amorphous Ti59Nb31Ta10 oxide
functional: ML-r2SCAN+rVV10
remark: a learned potential made the glass
ΔE_f: -3.1 eV/atom

BiGaO₃/KTa₀.₂₅Sb₀.₇₅O₃, pseudomorphic on KTaO₃(001)
functional: an ML model of a dielectric-dependent hybrid+SOC
remark: this method failed a lab check
conduction band offset of the second layer with respect to the first layer: -1.4 eV

hexagonal perovskite Ba₅Nb₄O₁₅
functional: ML-DFT (r2SCAN)
electron effective mass m*: 1.6 m₀

CaCuSn₂(150) slab (Cmcm)
functional: ML-DFT (r2SCAN)
work function Φ: 3.8 eV